Every entry in this file is a machine-learned estimate of what the listed functional would return, not a calculated or measured result. Some random noise has been added.

For a system consisting of a Ti interstitial adjacent to Mo at the Ca position in cubic CaF2, the ML-estimated HSE06 binding energy (positive = bound) for neutral defects is 2.7 eV.
Method: ML-estimated r2SCAN+rVV10; property: separation energy per unit area (after relaxation, impurity kept on the side that minimizes the energy); structure: Sn (100)/Ta2O5 (100) with N at a dose of 1.1e15 cm^-2 between film and substrate (remark: this method failed a lab check: a work of adhesion's change between two substrates); value: 0.7 J m-2.
The entry for the Ag (001)-on-W2C (111) interface carrying 1.17 ML of F (remark: this method has passed no lab check, and failed one on pairs that react) records the ML-estimated r2SCAN+rVV10 relaxed adhesion energy (work per area to split the interface, minimized over which surface keeps the impurity) as 1.5 J m-2.
Checked the ML-estimated HSE06 binding energy for neutral defects (isolated defects minus complex) for a complex of a Br substitutional on Ge and a Na interstitial defect in zinc-blende Si0.5Ge0.5 (ordered arrangement of the alloy atoms) and got about 1.5 eV.
Property: binding energy of the added interstitial; system: an extra S atom between lattice sites added to the vacancy-dopant cluster GaV in α-Ge (remark: all defects neutral); ML-estimated HSE06 value: 3.7 eV.
As for a single Au interstitial located at the Ge (100)/a-La2O3 boundary (remark: an idealized interface; a learned potential made the glass), the interface segregation energy with ML-estimated r2SCAN comes out at -2.2 eV.
Result for Ga (010) on NiSi2 (110) with F at 13.7 atoms per nm² where the two meet (remark: this method has passed no lab check, and failed one on pairs that react), ML-estimated r2SCAN+rVV10 level, film-substrate work of separation (including relaxation, with the impurity remaining on the surface where it is more stable): about 0.56 J m-2.
Evaluating the E<sub>b</sub> (> 0 is attractive) for neutral pair from neutral constituents for Be on Si's site next to Pd on Si's site in zinc-blende SiGe (F-43m, an ordered alloy) with ML-estimated HSE06 gives 0.5 eV.
Method: ML-estimated r2SCAN; property: interface segregation energy; structure: the Li interstitial at the ScPt3/Si (100) interface (remark: an idealized interface); value: -1.1 eV.
